Values estimated by a neural network for materials that may not exist:

Formula; Symmetry; Method; Result
Ba3Ru2Sn7; Cmmm; ML-r²SCAN; resistivity times mean free path along worst axis 51 ×10⁻¹⁶ Ω m²
Ru4SrGa2Sn; P4/mmm; ML-r2SCAN+rVV10; largest atomic moment 0.67 μB